Surrogate-model predictions

Crystal; Theory; Remark; Work of separation [J/m2]
NbC(100)/Fe3Al2Si4(021) interface; surrogate r2SCAN+rVV10; -; 2.76
Hf3Te2(001)/K2Pt(110) interface; surrogate r2SCAN+rVV10; this method failed a lab check: work of separation; 0.54
Sn(101)/HfIr3(111) interface; surrogate r2SCAN+rVV10; -; 3.12
PtIn2(110)/BaPdS2(110) interface; surrogate r2SCAN+rVV10; this method failed a lab check: work of separation; 0.71
C2/m Pt3Si(110) on R-3 NaBiO3(0001); surrogate r2SCAN+rVV10; this method failed a lab check: work of separation; 2
IrO2(100)/rhombohedral LaAlO3(01-12) interface; surrogate r2SCAN+rVV10; this method failed a lab check: work of separation; 1.45
ThNi2(10-11)/LaRu2(110) interface; surrogate r2SCAN+rVV10; -; 3.42